Learned estimates of DFT results for known or invented materials.

With ML-r2SCAN with HSE06 band edges, we obtain for Ca_Y in Zn3YN3 (P63/mmc, #194) (remark: further charges may be stable) a (0/-) defect level above the top of the valence band of 0.0 eV.